Surrogate-model predictions for possibly hypothetical materials

With ML-r2SCAN, we obtain for cubic PbMoO3 (Pm-3m, no. 221) a largest site-resolved magnetic moment of 0.78 μ_B.